ordered Hf₀.₅Zr₀.₅AlGa₂(001) surface (I4/mmm, no. 139); ML-r2SCAN; E_vac − EF 4.00 eV